Estimates for ideal, clean interfaces

Task: estimate the estimated r²SCAN+rVV10 result for TiAl(101) deposited on Ta(100).
Answer: separation work 3.62 J m-2

Q: What does estimated r²SCAN+rVV10 give for Hf(0001) on BN(110) (zinc blende structure) (remark: this method failed its lab check)?
A: The ideal work of separation (W_sep) is 2.8 J m-2.

Task: estimate the estimated r²SCAN+rVV10 result for LaNi2(111) deposited on hexagonal CdSe(0001)B (remark: this method failed a lab check: work of separation).
Answer: separation work 2.14 J m-2

Q: What does estimated r²SCAN+rVV10 give for TiC(100) deposited on Er(0001)?
A: The separation work is 3.04 J m-2.

Task: estimate the estimated r²SCAN+rVV10 result for P42/mnm ZnSb2O6(101) on F-43m LiAlGe(110).
Answer: separation work 2.16 J m-2

Task: estimate the estimated r²SCAN+rVV10 result for P63/mmc La(0001) on I41/a SrWO4(001) (remark: this method failed a lab check: work of separation).
Answer: separation work 1.19 J m-2

Q: What does estimated r²SCAN+rVV10 give for Cu3Au(111) deposited on ZnSiO3(100) (remark: this method failed a lab check: work of separation)?
A: The separation work is 1.19 J m-2.

Q: What does estimated r²SCAN+rVV10 give for VH2(111) deposited on CaF2(111) (remark: this method failed a lab check: work of separation)?
A: The separation work is 0.42 J m-2.

Task: estimate the estimated r²SCAN+rVV10 result for P63/mmc Co(10-10) on R-3m NaTmS2(0001) (remark: this method failed a lab check: work of separation).
Answer: separation work 0.96 J m-2

Q: What does estimated r²SCAN+rVV10 give for Nb5B6(010) deposited on BaPd(010)?
A: The separation work is 2.11 J m-2.

Q: What does estimated r²SCAN+rVV10 give for Fm-3m Ir(110) on R-3m NaHoS2(10-14) (remark: this method failed a lab check: work of separation)?
A: The separation work is 2.12 J m-2.

Task: estimate the estimated r²SCAN+rVV10 result for monoclinic MoO2(010) deposited on RbCl(100) (remark: this method failed a lab check: work of separation).
Answer: separation work 0.3 J m-2

Q: What does estimated r²SCAN+rVV10 give for TiSi2(010) (Fddd) deposited on CaMg2As2(10-11) (remark: this method failed a lab check: work of separation)?
A: The separation work is 1.13 J m-2.

Q: What does estimated r²SCAN+rVV10 give for YPd3(110) deposited on LaYO3(110) (remark: this method failed a lab check: work of separation)?
A: The separation work is 1.6 J m-2.

Task: estimate the estimated r²SCAN+rVV10 result for F-43m BP(110) on Imma Ca3GeO(121).
Answer: separation work 1.18 J m-2

Q: What does estimated r²SCAN+rVV10 give for Cu2O(110) deposited on CaSe(100)?
A: The separation work is 1.21 J m-2.